# Properties predicted by machine learning for known or invented materials

ML-r²SCAN run on Li9Mg3Ga6Si3Ru [P63/mmc] finished: G-modulus = 45.3 GPa
ML-r²SCAN run on WMnGa2 [Amm2, orthorhombic] finished: G-modulus = 75 GPa
ML-r²SCAN run on CaPtGa [P4/mmm, tetragonal] finished: G-modulus = 26.0 GPa
ML-r²SCAN run on ScRhGe [Pnma] finished: G-modulus = 68 GPa
ML-r²SCAN run on CaLa3Ni8Ge8 [P4/nmm, tetragonal] finished: G-modulus = 43.2 GPa
ML-r²SCAN run on Pd7Al3 [C2/m] finished: G-modulus = 60 GPa
ML-r²SCAN run on BaNbAsO6 [P312, trigonal] finished: G-modulus = 41.4 GPa
ML-r²SCAN run on ScTiSn2 [Cmcm, orthorhombic] finished: G-modulus = 36.1 GPa
ML-r²SCAN run on Y10Al5Fe9Co6 [P63/mmc] finished: G-modulus = 45.7 GPa
ML-r2SCAN+rVV10 run on ErSb24As7Se48 [Cm] finished: G-modulus = 13.8 GPa
ML-r2SCAN+U run on Li2V3Cu4O15 [P6322] finished: G-modulus = 42.4 GPa
ML-r²SCAN run on ordered VNiMo0.5W0.5Ir [R-3m, rhombohedral] finished: G-modulus = 118 GPa